Surrogate-model predictions

{"formula": "Mg(0001) on ZnO(10−10) (wurtzite structure)", "xc": "ML-r2SCAN+rVV10", "remark": "this method failed a lab check: a work of adhesion's change between two substrates", "interfacial work of separation [J m-2]": 1.4}
{"formula": "MgAg (110)/OsSi (110) interface", "xc": "ML-r2SCAN+rVV10", "remark": "this method failed a lab check: work of separation", "interfacial work of separation [J m-2]": 2.9}
{"formula": "Cs (100)/TmTl (111) interface", "xc": "ML-r2SCAN+rVV10", "interfacial work of separation [J m-2]": 0.8}
{"formula": "CrB4 (100)/InTe (100) interface", "xc": "ML-r2SCAN+rVV10", "interfacial work of separation [J m-2]": 2.6}
{"formula": "ilmenite-type CaSnO3 (01-12)/Hf2N2S (0001) interface", "xc": "ML-r2SCAN+rVV10", "interfacial work of separation [J m-2]": 1.7}
{"formula": "Pnnm NiSb2(101) on I41/amd WB(112)", "xc": "ML-r2SCAN+rVV10", "interfacial work of separation [J m-2]": 2}
{"formula": "Im-3m Ta(110) on R-3m NaLuS2(10-14)", "xc": "ML-r2SCAN+rVV10", "remark": "this method failed a lab check: work of separation", "interfacial work of separation [J m-2]": 1.4}
{"formula": "P63mc MoN(10-10) on Pm-3m KMgF3(100)", "xc": "ML-r2SCAN+rVV10", "remark": "this method failed a lab check: work of separation", "interfacial work of separation [J m-2]": 0.9}
{"formula": "LaFeO3 (110)/LaBO3 (011) interface", "xc": "ML-r2SCAN+rVV10", "interfacial work of separation [J m-2]": 1.3}
{"formula": "K(110) on Ta3N5(011) (pseudobrookite structure)", "xc": "ML-r2SCAN+rVV10", "remark": "this method failed its lab check", "interfacial work of separation [J m-2]": 1.2}
{"formula": "C2/c Cu6Sn5(100) on Fm-3m Al(110)", "xc": "ML-r2SCAN+rVV10", "interfacial work of separation [J m-2]": 1.6}
{"formula": "P2/c GdTaO4(001) on P-1 HfZrO4(001) [baddeleyite (001)]", "xc": "ML-r2SCAN+rVV10", "interfacial work of separation [J m-2]": 2.8}
{"formula": "IrO2 (110)/MgAu (110) interface", "xc": "ML-r2SCAN+rVV10", "interfacial work of separation [J m-2]": 2.9}
{"formula": "K (110) on ZnTiO3 (10−14) (ilmenite type)", "xc": "ML-r2SCAN+rVV10", "remark": "this method failed a lab check: a work of adhesion's change between two substrates", "interfacial work of separation [J m-2]": 0.9}
{"formula": "P-6m2 MoP(0001) on Fm-3m ScSb(100)", "xc": "ML-r2SCAN+rVV10", "interfacial work of separation [J m-2]": 3.3}
{"formula": "hexagonal NbN (10-11)/SnS2 (0001) interface", "xc": "ML-r2SCAN+rVV10", "remark": "this method failed a lab check: work of separation", "interfacial work of separation [J m-2]": 2.9}
{"formula": "Al (110)/InGaN2 (010) [wurtzite (10-10)] interface", "xc": "ML-r2SCAN+rVV10", "remark": "this method failed a lab check: work of separation", "interfacial work of separation [J m-2]": 2.4}
{"formula": "PtGe2 (110)/PtGe (101) interface", "xc": "ML-r2SCAN+rVV10", "interfacial work of separation [J m-2]": 2}
{"formula": "Im-3m Nb(110) on Pnma PtGe(001)", "xc": "ML-r2SCAN+rVV10", "interfacial work of separation [J m-2]": 3.6}
{"formula": "Pt3Sn (111) on NaCl (110) (rock salt type)", "xc": "ML-r2SCAN+rVV10", "remark": "this method failed a lab check: a work of adhesion's change between two substrates", "interfacial work of separation [J m-2]": 0.5}
{"formula": "LiTl (100)/PrH2 (111) interface", "xc": "ML-r2SCAN+rVV10", "interfacial work of separation [J m-2]": 1.2}
{"formula": "Mg (0001) on MgB-terminated MgB2 (10−14) (aluminium diboride type)", "xc": "ML-r2SCAN+rVV10", "remark": "this method has passed no lab check, and failed one on pairs that react", "interfacial work of separation [J m-2]": 1.7}
{"formula": "Zr5Al3C (0001)/YNi2 (111) interface", "xc": "ML-r2SCAN+rVV10", "interfacial work of separation [J m-2]": 4}
{"formula": "P4/mbm Nb3Si2(100) on R-3m SrZrN2(10-14)", "xc": "ML-r2SCAN+rVV10", "remark": "this method failed a lab check: work of separation", "interfacial work of separation [J m-2]": 2.4}
{"formula": "I4/mcm Ta2Si(112) on P63/mmc Co(10-11)", "xc": "ML-r2SCAN+rVV10", "interfacial work of separation [J m-2]": 4.5}
{"formula": "ScNiBi (110)/Na2PtO2 (001) interface", "xc": "ML-r2SCAN+rVV10", "interfacial work of separation [J m-2]": 1}
{"formula": "Ni (111)/TiRe (111) interface", "xc": "ML-r2SCAN+rVV10", "interfacial work of separation [J m-2]": 4.7}
{"formula": "Nb3Si2 (100)/SiO2 (001) [P41212] interface", "xc": "ML-r2SCAN+rVV10", "remark": "this method failed a lab check: work of separation", "interfacial work of separation [J m-2]": 2.8}
{"formula": "Ca4As2O (001)/ZrS2 (0001) interface", "xc": "ML-r2SCAN+rVV10", "interfacial work of separation [J m-2]": 0.7}
{"formula": "Nb3B4 (001)/Re (10-10) interface", "xc": "ML-r2SCAN+rVV10", "interfacial work of separation [J m-2]": 4.9}
{"formula": "TlInS2 (0001)/InGaO3 (0001) interface", "xc": "ML-r2SCAN+rVV10", "interfacial work of separation [J m-2]": 0.3}
{"formula": "I4/m Ga2Te5(101) on I4/mmm K2MgH4(001)", "xc": "ML-r2SCAN+rVV10", "interfacial work of separation [J m-2]": 0.3}